Surrogate-model predictions

Ti₉Se₂ (100) on a molybdenum monoboride (001) substrate; estimated r2SCAN+rVV10; work of separation W_sep 4.54 J/m²
I4/m Nb4N5(001) on I4/mmm WSi2(001); estimated r2SCAN+rVV10; work of separation W_sep 2.41 J/m²